| formula | space group | method | predicted electronic band gap Eg with SOC included [eV] |
|---|---|---|---|
| Cs2LiYF6 | #225 | ML-GW (G0W0@r²SCAN) | 9.09 |